Surrogate-model predictions

[surrogate r²SCAN+rVV10] tetragonal NbIr(101) covered by hexagonal LaZn₅(112̄1): separation work = 3.1 J/m²
[surrogate r²SCAN+rVV10] Cd(0001) on MoSi2(001) (molybdenum disilicide structure) (remark: this method has passed no lab check, and failed one on pairs that react): ideal work of separation (W_sep) = 1.5 J/m²
[surrogate r²SCAN+rVV10] Fm-3m Ag(110) on I-4 ZnGa2Te4(100) (remark: this method failed a lab check: work of separation): separation work = 0.9 J/m²
[surrogate r²SCAN+rVV10] cubic Al(100) covered by orthorhombic PdGe(101): separation work = 2.4 J/m²
[surrogate r²SCAN+rVV10] P63/mmc Be(10-11) on P63/mmc Tm(10-10): separation work = 2.9 J/m²
[surrogate r²SCAN+rVV10] hexagonal InGaO₃(112̄0) covered by cubic ScAl₃(110) (remark: this method failed a lab check: work of separation): separation work = 2.7 J/m²
[surrogate r²SCAN+rVV10] Pm-3m KTaO3(110) on R-3m KErS2(10-14): separation work = 0.8 J/m²
[surrogate r²SCAN+rVV10] cubic Ir(111) covered by orthorhombic ZrTe₅(010): separation work = 1.3 J/m²
[surrogate r²SCAN+rVV10] hexagonal BaAgP(101̄0) covered by tetragonal NbIr(110) (remark: this method failed a lab check: work of separation): separation work = 2.1 J/m²
[surrogate r²SCAN+rVV10] tetragonal CdSnAs₂(100) covered by cubic Mo(100) (remark: this method failed a lab check: work of separation): separation work = 2.8 J/m²
[surrogate r²SCAN+rVV10] cubic GaP(100) covered by cubic Cu₃NbSe₄(110): separation work = 0.9 J/m²
[surrogate r²SCAN+rVV10] hexagonal Mg(0001) covered by cubic LiZn(111): separation work = 1.1 J/m²
[surrogate r²SCAN+rVV10] tetragonal PrOCl(001) covered by tetragonal V₃S(100) (remark: this method failed a lab check: work of separation): separation work = 0.8 J/m²
[surrogate r²SCAN+rVV10] rhombohedral InSe(0001) covered by cubic ZrRh₃(111) (remark: this method failed a lab check: work of separation): separation work = 1.3 J/m²
[surrogate r²SCAN+rVV10] tetragonal HgCdTe₂(001) [zincblende (100)] covered by tetragonal V₅Si₃(100) (remark: this method failed a lab check: work of separation): separation work = 2.5 J/m²
[surrogate r²SCAN+rVV10] orthorhombic Mo₂C(010) covered by hexagonal Mn₅Ge₃(101̄0): separation work = 3.4 J/m²
[surrogate r²SCAN+rVV10] cubic V₃Sn(100) covered by cubic Mo₃Al₂C(100): separation work = 4.9 J/m²
[surrogate r²SCAN+rVV10] Cmcm ZrSi2(021) on Fm-3m Rh(110): separation work = 4.8 J/m²
[surrogate r²SCAN+rVV10] cubic GeTe(100) covered by TaN(112̄0) (P6̄2m) (remark: this method failed a lab check: work of separation): separation work = 0.8 J/m²
[surrogate r²SCAN+rVV10] Cmcm CrB(010) on P63/mmc Ti(10-10): separation work = 5.6 J/m²
[surrogate r²SCAN+rVV10] I4/mmm TaNi2(001) on Pa-3 PdSb2(110): separation work = 3.2 J/m²
[surrogate r²SCAN+rVV10] Pmmn RuB2(110) on P63/mmc CuScO2(11-22) (remark: this method failed a lab check: work of separation): separation work = 2.3 J/m²
[surrogate r²SCAN+rVV10] Pnma TiB(001) on Fm-3m Au(100): separation work = 3.5 J/m²
[surrogate r²SCAN+rVV10] trigonal Li₂ZrF₆(101̄0) covered by orthorhombic CaTi₂O₄(001) (remark: this method failed a lab check: work of separation): separation work = 1.4 J/m²